These calculated values have been blurred a little, so none is exact.

Going by approximate r²SCAN+rVV10 with HSE06 band edges, the Schottky barrier height for holes for BaPd(010) on CuAlS2(101) (remark: this method failed a lab check: a barrier's change between two metals on one substrate) should be 2.3 eV.
The entry for F on O's site next to N on O's site in HfZrO4 (Pc, an ordered alloy) records the approximate r²SCAN lowest energy found at a separation of 3.66 Å relative to the nearest-neighbor pair (charge state 0) as about 0.2 eV.
Q: What is the approximate HSE pair binding energy for C_Si (q = 0) + F_i (q = 0) → (C_Si-F_i) (q = 0) (isolated defects minus complex) for a defect pair of a C-on-Si substitution and the F interstitial in alpha-quartz SiO2 (P3_221) (remark: C_Si–F_i(0) can rearrange into a lower defect; C_Si–F_i can rearrange into a lower defect; F_i can rearrange into a lower defect)? A: 0.95 eV.
Within the approximate HSE approximation, the ΔE_seg (In0.25Ga0.75N bulk → interface) for As replacing N at the interface between In0.25Ga0.75N and the GaN(0001) substrate (incorporated dose: 2.85x10^14 at/cm2) takes the value -0.2 eV.
The short answer is that the approximate r²SCAN most negative segregation energy for a solid solution of titanium in molybdenum at a temperature of 550 K is -0.30 eV.
At the approximate HSE level, the pair binding energy for neutral defects (isolated defects minus complex) for W on Hf's site next to Zr on Hf's site in monoclinic HfO2 (P21/c) is about 0.1 eV.
Based on approximate HSE, the metastable E_c − ε(0/-) for Sn on Ga's site next to a vacancy of In in InGaZnO4 (P2/m, an ordered alloy) (remark: Sn_Ga–v_In(0) can rearrange into a lower defect; Sn_Ga–v_In(-1) can rearrange into a lower defect; Sn_Ga–v_In can rearrange into a lower defect) is estimated at about 1.95 eV.
What does approximate HSE give for the partition energy in GaP relative to Si of F as an interstitial at the interface of GaP on Si(001) (1.69×10¹⁴ per cm²)? about 0.21 eV.
Within approximate HSE, the ΔE_seg (Al0.25Ga0.75As bulk → interface) for a substitutional Si impurity (Al or Ga site) at the Al0.25Ga0.75As/GaAs(001) interface (incorporated dose: 1.56x10^14 at/cm2) comes to about -0.02 eV.
If approximate HSE is used for a defect pair of an Al-on-Si substitution and a B-on-Si substitution in zircon-type HfSiO4 (remark: Al_Si–B_Si can rearrange into a lower defect), the resulting E_c − ε(0/-) is about 6.42 eV.
Note on V_Sn-mediated Si_Sn diffusion in rutile SnO2 (P4_2/mnm, -4 charge state): highest solute-jump saddle-point energy E_sp with approximate r²SCAN is about 2.02 eV.
Estimated migration barrier ΔE_m in all three dimensions (upper limit) for diffusion of interstitial vanadium in θ-Al2O3 (C2/m, +2 charge state, unpaired electrons: 3) (remark: r2SCAN's barrier changed by +0.36 eV from the smaller supercell to the larger, so it may not be converged in the cell's size; By the program's test, r2SCAN's top is a crossing of two electronic states, and not a smooth saddle) (approximate r²SCAN): about 1.52 eV.
[approximate r²SCAN] The energy of partitioning from In0.5Ga0.5P into In0.5Al0.5P for Ge_Al, Ge_Ga or Ge_In at the In0.5Al0.5P/In0.5Ga0.5P(001) interface (incorporated dose: 1.55x10^14 at/cm2) is 0.0 eV.
Next is V_La-mediated Ca_La diffusion in hexagonal La2O3 (P-3m1, -4 charge state) (remark: The guest and the vacancy have formal charges of one sign, so they may repel, and be kept together only by the definition), where approximate HSE puts the highest solute-jump saddle-point energy E_sp at about 1.39 eV.
According to approximate r²SCAN+rVV10 with HSE06 band edges, the conduction band discontinuity ΔE_c (positive if higher in MoS2) for the rhombohedral MoS2(0001)/trigonal Si3N4(10-10) heterojunction equals about -5.24 eV.
We report the approximate r²SCAN solute–vacancy binding energy E_b (E_b > 0 for attraction) for V_Nb-mediated Ru_Nb diffusion in bcc Nb (Im-3m) as about 0.2 eV.
